Estimates, from a fitted model

Each compound, then its ML-estimated coefficient of linear thermal expansion [10⁻⁶ K⁻¹]
AsNO, 12
Mn0.97Mg0.0194Ni0.0006Ca0.01SiO3, 10
Cd0.22Mg0.78, 26
Tl6HgPd2Br11, 29
O7TiV2, 0.7
Eu1.99Sr0.01O3, 9
Eu2FeF6, 16
Li3O4, 29